Calculated results with some random noise added

Compound	Symmetry	Case	Theory	Remark	Result
bulk hexagonal BN	-	+1 state of H on interstitial sites	approximate r2SCAN	-	migration enthalpy (within the (0 0 1) plane) 1.01 eV
4H-SiC	P63mc	Be at a Si site paired with a H atom at an interstitial site	approximate HSE06	-	0/-1 level relative to the VBM 0.7 eV
polar orthorhombic HfO2	-	titanium replacing a hafnium atom paired with a hydrogen atom at an interstitial site	approximate HSE06	-	+1/0 level, VBM-referenced 3.38 eV
diamond cubic Si	Fd-3m	complex of aluminum replacing a silicon atom and an iron atom at an interstitial site	approximate HSE06	-	binding energy, neutral complex from neutral partners 0.95 eV
θ-Al2O3	-	nearest-neighbor pair of an O vacancy and a Hf_Al substitution	approximate HSE06	-	binding energy with the Fermi level at mid-gap 0.07 eV
Hf0.5Zr0.5O2 in hafnia's polar orthorhombic form, with Hf and Zr in alternate (001) planes	-	La_Zr-W_Hf complex	approximate HSE06	some electrons of La_Zr–W_Hf(-4) may be the host's own	distance of the -3/-4 level below the conduction band 0.88 eV
wurtzite GaN	-	B occupying one Ga site as a nearest neighbour of Li on the Ga sublattice	approximate HSE06	the host may rearrange around B_Ga–Li_Ga(+2); the host may rearrange around B_Ga–Li_Ga(+1)	+2/+1 level relative to the VBM -0.33 eV
wurtzite AlN	-	Si in place of one Al atom	approximate HSE06	-	+1/-1 ionization level above the VBM 4.39 eV
monoclinic ZrO2	-	complex of Ge substituting for Zr and Sr replacing a Zr atom	approximate HSE06	-	binding energy (positive if they attract) (Fermi level at the conduction band's bottom) -0.65 eV